Estimates from a network trained on simulations for possibly hypothetical materials (not first-principles results).

NiBi₂GaO₆ (space group R3)
functional: ML-r2SCAN+U and HSE06
ε_ionic: 19.6

KCuMgS₂ (space group P2/c)
functional: ML-DFT (r2SCAN)
ε_ionic: 3.90

MgCa₄Se₄S (space group Imm2)
functional: ML-r2SCAN and r2SCAN+rVV10
ε_ionic: 6.7

NaNd₂SbO₆ (space group P2₁/c)
functional: ML-r2SCAN and HSE06
ε_ionic: 11.8

cesium chlorochromate (space group P2₁/c)
functional: ML-DFT (r2SCAN)
ε_ionic: 3.03

Ca₅TeS₄ (space group C2/m)
functional: ML-DFT (r2SCAN)
ε_ionic: 6.7

Tl₂Ge₂O₇ (space group Fd3̄m)
functional: ML-DFT (r2SCAN)
ε_ionic: 13.3

Cs₂HgSnTe₄ (space group I4̄2m)
functional: ML-r2SCAN and r2SCAN+rVV10
ε_ionic: 3.82

GaSc₂N₃ (space group Cc)
functional: ML-DFT (r2SCAN)
ε_ionic: 8.0

SbAsO3 (space group P21/c)
functional: ML-r2SCAN and r2SCAN+rVV10
ε_ionic: 5.2

CsMnP (space group P4/nmm)
functional: ML-r2SCAN and HSE06
ε_ionic: 4.11

BaCaP4O12 (space group P21/c)
functional: ML-DFT (r2SCAN)
ε_ionic: 4.26

Ag₄TiTe₄ (space group I4̄2m)
functional: ML-r2SCAN and r2SCAN+rVV10
ε_ionic: 1.27

Cs2MnY2O6Br2 (space group Cmm2)
functional: ML-r2SCAN+U and HSE06
ε_ionic: 6.3

Fe₃Te₂Se (space group Cmm2)
functional: ML-r2SCAN and r2SCAN+rVV10
ε_ionic: 1.47

ErSnO₄ (space group I4₁22)
functional: ML-r2SCAN+U and HSE06
ε_ionic: 7.6